Machine-learning estimates, not calculations

CuGaS₂(101) grown on PrCuS₂(001) by estimated r2SCAN+rVV10 -> ideal work of separation 0.73 J/m2
UO₂F₂(0001) grown on BaMg₂Sb₂(0001) by estimated r2SCAN+rVV10 -> ideal work of separation 0.7 J/m2